Machine-learning estimates, not calculations

When a cubic ScS (100)/tetragonal Pd₄Se (001) stack is calculated with estimated r2SCAN+rVV10, the ideal work of separation (W_sep) is 2.9 J/m2.
When P-3m1 Sc2C(01-11) on P63/mmc MnTe(10-10) is calculated with estimated r2SCAN+rVV10 (remark: this method failed a lab check: work of separation), the ideal work of separation (W_sep) is 1.4 J/m2.
We ran estimated r2SCAN+rVV10 on Fmmm Cs2P3(001) on R-3m KHoS2(0001) and found that its ideal work of separation (W_sep) is 0.6 J/m2.
We ran estimated r2SCAN+rVV10 on a TaN (101̄0) [P6̄m2]/monoclinic Al₂O₃ (100) stack (remark: this method failed a lab check: work of separation) and found that its ideal work of separation (W_sep) is 2 J/m2.